Neural-network predictions for materials that may not exist

| Compound | Symmetry | System | Method | Remark | Defect formation energy E^f for a mid-gap Fermi level [eV] |
|---|---|---|---|---|---|
| Cu₂WO₄ | P1̄, No. 2 | Ta replacing W, growth conditions giving the lowest defect formation energy | ML-r²SCAN with HSE06 band edges | further charges may be stable | -0.05 |
| GaSiHS | Pnma, No. 62 | Si on the Ga site, growth conditions giving the lowest defect formation energy | ML-r²SCAN with HSE06 band edges | further charges may be stable | 0.97 |
| CsCuSe | Pnma, No. 62 | H interstitial defect, growth conditions giving the lowest defect formation energy | ML-r²SCAN+rVV10 with HSE06 band edges | further charges may be stable | 1.57 |
| mazorite (Ba₃(PO₄)₂) | - | F replacing O, growth conditions giving the lowest defect formation energy | ML-r²SCAN with HSE06 band edges | further charges may be stable | 1.16 |
| Bi₂Te₂Se | R3̄m, No. 166 | Sn replacing Bi, growth conditions giving the lowest defect formation energy | ML-r²SCAN+rVV10 with HSE06 band edges | further charges may be stable | 0.25 |
| TiTaO₄ | C2, No. 5 | vacant Ti site, growth conditions giving the lowest defect formation energy | ML-r²SCAN with HSE06 band edges | further charges may be stable | 0.82 |
| LuZnAsO | P4/nmm, No. 129 | Ta replacing Zn, growth conditions giving the lowest defect formation energy | ML-r²SCAN with HSE06 band edges | further charges may be stable | 3.14 |
| AlAs | F4̄3m, No. 216 | Ga replacing Al, growth conditions giving the lowest defect formation energy | ML-r²SCAN with HSE06 band edges | further charges may be stable | 0.03 |